{"compound": "V8Cr4Ga3BiO24", "space_group": "Cm", "method": "ML-r²SCAN+rVV10", "remark": "without LO-TO splitting", "top optical phonon [cm⁻¹]": 723}
{"compound": "Al(BrO3)3", "space_group": "R-3", "method": "ML-r²SCAN+rVV10", "remark": "without LO-TO splitting", "top optical phonon [cm⁻¹]": 911}
{"compound": "Cd4PdS5", "space_group": "Cmc21", "method": "ML-r²SCAN", "remark": "without LO-TO splitting", "top optical phonon [cm⁻¹]": 321}
{"compound": "RbLiMoCl6", "space_group": "C2", "method": "ML-r²SCAN+U+rVV10", "remark": "without LO-TO splitting", "top optical phonon [cm⁻¹]": 363}
{"compound": "KTl4InAl4Ge5O20", "space_group": "P-4", "method": "ML-HSE", "remark": "without LO-TO splitting", "top optical phonon [cm⁻¹]": 966}
{"compound": "Mg7Cd2GeO11", "space_group": "Fdd2", "method": "ML-r²SCAN", "remark": "without LO-TO splitting", "top optical phonon [cm⁻¹]": 695}
{"compound": "AgCuCoF6", "space_group": "C2/c", "method": "ML-r²SCAN+U", "remark": "without LO-TO splitting", "top optical phonon [cm⁻¹]": 514}
{"compound": "RbYS4", "space_group": "P4/nbm", "method": "ML-r²SCAN", "remark": "without LO-TO splitting", "top optical phonon [cm⁻¹]": 480}
{"compound": "TeSe2O6", "space_group": "Pa-3", "method": "ML-r²SCAN", "remark": "without LO-TO splitting", "top optical phonon [cm⁻¹]": 848}
{"compound": "La2Nd2Zr3O12", "space_group": "Pm", "method": "ML-r²SCANh", "remark": "without LO-TO splitting", "top optical phonon [cm⁻¹]": 742}
{"compound": "DyTaO4", "space_group": "C2/c", "method": "ML-HSE", "remark": "without LO-TO splitting", "top optical phonon [cm⁻¹]": 826}
{"compound": "MnH26C23S4O", "space_group": "P2/c", "method": "ML-r²SCAN+rVV10", "remark": "without LO-TO splitting", "top optical phonon [cm⁻¹]": 3240}
{"compound": "Cs2GaAlTe4", "space_group": "C2/c", "method": "ML-r²SCAN+rVV10", "remark": "without LO-TO splitting", "top optical phonon [cm⁻¹]": 341}
{"compound": "Al3Fe4B3O13", "space_group": "P312", "method": "ML-r²SCAN", "remark": "without LO-TO splitting", "top optical phonon [cm⁻¹]": 1191}
{"compound": "VB4O7", "space_group": "Cmcm", "method": "ML-r²SCAN+U", "remark": "without LO-TO splitting", "top optical phonon [cm⁻¹]": 1200}
{"compound": "BeSiP2", "space_group": "C222", "method": "ML-r²SCAN+rVV10", "remark": "without LO-TO splitting", "top optical phonon [cm⁻¹]": 613}
{"compound": "Sn(OH)Br", "space_group": "C2/m", "method": "ML-r²SCAN", "remark": "without LO-TO splitting", "top optical phonon [cm⁻¹]": 3642}
{"compound": "KScS2", "space_group": "R-3m", "method": "ML-r²SCAN", "remark": "without LO-TO splitting", "top optical phonon [cm⁻¹]": 331}
{"compound": "Ba3Sr2Ca3Rh2O12", "space_group": "R-3c", "method": "ML-r²SCAN", "remark": "without LO-TO splitting", "top optical phonon [cm⁻¹]": 629}
{"compound": "Na2Sr2CaNd2PdO11", "space_group": "P4/mbm", "method": "ML-r²SCAN", "remark": "without LO-TO splitting", "top optical phonon [cm⁻¹]": 749}
{"compound": "Ba3MgOsO6", "space_group": "P-3", "method": "ML-PBEsol+U", "remark": "without LO-TO splitting", "top optical phonon [cm⁻¹]": 643}
{"compound": "C6H4Cl2ZrP2", "space_group": "P21/c", "method": "ML-r²SCAN+rVV10", "remark": "without LO-TO splitting", "top optical phonon [cm⁻¹]": 2941}
{"compound": "LaAl3Cr4O12", "space_group": "Im-3", "method": "ML-r²SCAN+U", "remark": "without LO-TO splitting", "top optical phonon [cm⁻¹]": 742}
{"compound": "Cs3Ce6Cu3Se2S12", "space_group": "P63mc", "method": "ML-r²SCAN+rVV10", "remark": "without LO-TO splitting", "top optical phonon [cm⁻¹]": 326}
{"compound": "BeAl2GeN4", "space_group": "Pmn21", "method": "ML-r²SCANh", "remark": "without LO-TO splitting", "top optical phonon [cm⁻¹]": 853}
{"compound": "Sr5Sn2As6", "space_group": "Pbam", "method": "ML-r²SCAN", "remark": "without LO-TO splitting", "top optical phonon [cm⁻¹]": 220}
{"compound": "NaHoTi2O6", "space_group": "Pmn21", "method": "ML-r²SCAN", "remark": "without LO-TO splitting", "top optical phonon [cm⁻¹]": 823}
{"compound": "Cs5NiAs2", "space_group": "Cmcm", "method": "ML-r²SCAN+rVV10", "remark": "without LO-TO splitting", "top optical phonon [cm⁻¹]": 245}
{"compound": "LiGaO2", "space_group": "P6322", "method": "ML-r²SCAN+rVV10", "remark": "without LO-TO splitting", "top optical phonon [cm⁻¹]": 752}
{"compound": "RbPtPaS3", "space_group": "Cmcm", "method": "ML-r²SCAN+rVV10", "remark": "without LO-TO splitting", "top optical phonon [cm⁻¹]": 362}
{"compound": "CsEuW2O8", "space_group": "C2/c", "method": "ML-r²SCAN", "remark": "without LO-TO splitting", "top optical phonon [cm⁻¹]": 934}
{"compound": "K2TiF6", "space_group": "Fm-3m", "method": "ML-r²SCAN", "remark": "without LO-TO splitting", "top optical phonon [cm⁻¹]": 628}